Calculated results with some random noise added

SiC (space group F-43m), O migration by the vacancy mechanism, 3C, on Si's site, paired with a vacancy of Si, charge 0, unpaired electrons: 2
functional: approximate r²SCAN
remark: The search reached its limit of time before it had tried every likely hop, so a lower path is likelier than usual; In r2SCAN the search met a form with two or more host atoms on other elements' sites, 4.7 eV under the path's top; The r2SCAN search in 128 sites also met a path whose top is at only about 6.1 eV; If the spin changes on the way, to 0 unpaired electrons, the barrier in r2SCAN could be as low as 4.90 eV, or lower if opposite spins part; If the spin changes on the way, to 0 unpaired electrons, the barrier in HSE06 could be as low as 5.23 eV, or lower if opposite spins part; In r2SCAN, in the smaller cell, this record's own spin lies at only 5.03 eV at the highest saddle of the path with 0 unpaired electrons
migration barrier (in all three dimensions): 6.74 eV

α-Al2O3 (space group R-3c), Ga on Al's site next to Si on Al's site
functional: approximate HSE06
transition level above valence band (+1/-1): 6.81 eV

monoclinic hafnium oxide, Ca atom occupying a Hf lattice site neighboring F at an interstitial site (Ca$_{Hf}$–F$_{i}$)
functional: approximate HSE06
remark: Ca_Hf–F_i(-1) can rearrange into a lower defect; the host may rearrange around Ca_Hf–F_i(-1); Ca_Hf–F_i can rearrange into a lower defect; the host may rearrange around Ca_Hf(0); the host may rearrange around F_i(0); F_i can rearrange into a lower defect
binding energy (positive if they attract) (between neutral defects): 0.37 eV

diamond cubic silicon, substitutional B dopant neighboring a substitutional Ge dopant (BSi–GeSi)
functional: approximate HSE06
binding energy (positive if they attract) (B_Si(-1) + Ge_Si(0) → B_Si–Ge_Si(-1)): 0.3 eV